Estimates, from a fitted model

# ML-estimated transverse sound speed [mm/μs]; ML-estimated volume per atom [Å³/atom]
Mg₁.₉Cd₀.₁Si₀.₄₄Sn₀.₅₅Bi₀.₀₁ 3.3 23.8
AsSiSe 1.9 24.4
Ca₀.₃Sr₀.₇Ni₂As₂ 2.4 17.83
ZrCoMo 2.5 16.01
YbCl₀.₃F₂.₇ 2.6 12.88
Gd₃Y 1.8 32.7
Ni4Sb9.9Sn2.1 2.3 22.7
Nd₀.₂Tb₀.₈ 1.6 32.0
Ba₂GeO₄ 2.4 17.03
LuNi₀.₆Co₀.₄Sb 2.4 20.0
FeMo₃CN 3.8 11.46
Cr₂PSe (#194) 2.9 15.20
Dy₀.₂Tb₀.₈ 1.7 31.6
Ta₃Pd 2.5 17.17
Ho₁.₉₉Gd₀.₀₁O₃ 2.9 14.89
Ni7Ge 3.0 11.16
Ca₀.₉Sc₀.₁ 2.4 41.6
Na4Ca4Ga6SO18 3.1 13.30
Nb₂IrSe 2.4 17.20
NbNi₂Te₃ 1.7 22.1
LiCaF₃ 3.7 11.06
ZrAsIr 2.7 16.68
Ti₃GaCN 4.9 12.12
F₂ 1.4 15.15